Output of a DFT surrogate for real and hypothetical materials (not simulated directly).

ML-r²SCAN with HSE06 band edges predicts that ScIn₃ in contact with BAs(001) (remark: this method failed a lab check) has an electron Schottky barrier of 1.01 eV. an ML model of the study of a defect (r²SCAN, against HSE06's band edges, with one trapped carrier's self-interaction removed) gives a F substitutional on O in NaPtRhO₄ in Pnma, no. 62 (remark: further charges may be stable) an E_form (mid-gap Fermi level, growth conditions favoring the defect) of 1.64 eV. ML-r²SCAN predicts that the (001) face of Ra₃Ti₂O₇ in I4/mmm, no. 139 (from the bulk band edges) has an E_vac − E_VBM of 3.00 eV. ML-r²SCAN predicts that the (0001) surface of CaIr2P2 in P3221 (from the bulk band edges) has an E_vac − E_VBM of 4.32 eV.